1. Hf$_{4}$CuSi$_{4}$/diamond(001) contact: ML-r2SCAN with HSE06 band edges (remark: this method failed a lab check) electron barrier 3.92 eV
2. CsScP$_{2}$SeO$_{6}$ [C2, no. 5]: ML-HSE06 estimated band gap 4.89 eV
3. Au(111) (Fm$\bar{3}$m)/SrSe(100) (Fm$\bar{3}$m) interface, lattice match 2: ML-r2SCAN+rVV10 with HSE06 band edges (remark: this method failed a lab check) electron barrier 1.43 eV
4. (20$\bar{2}$1) IrPdPt surface [P$\bar{3}$m1, no. 164]: ML-r2SCAN surface energy 2.07 J/m2
5. CO2 [Pca21], Ta on C's site: ML-r2SCAN with HSE06 band edges (remark: further charges may be stable) transition level above valence band (0/-1) 6.53 eV
6. triclinic In2CaBaSe5 [P-1, #2]: ML-r2SCAN estimated band gap 1.72 eV
7. bilayer CoInSe3: ML-r2SCAN+rVV10 (remark: this method failed a lab check) work of separation 0.336 J/m²
8. Li$_{2}$SiH$_{6}$ [P4$_{2}$/mnm, no. 136], temperature: 300: ML-r2SCAN mean lattice thermal conductivity with one isotope of each element at 300 K by the Boltzmann equation in r2SCAN 8.5 W/(m K)
9. TiFeOsSi [F$\bar{4}$3m, no. 216]: ML-r2SCAN shear modulus 151 GPa
10. Na4CdSi2Se6 [C2]: ML-r2SCAN bulk modulus 29.0 GPa
11. Sc5Ti14Mn2Ag [Fm-3m], (100) surface: ML-RPBE adsorption energy of H by RPBE -0.89 eV
12. W/GaN(0001) contact: ML-r2SCAN interface energy 2.03 J/m²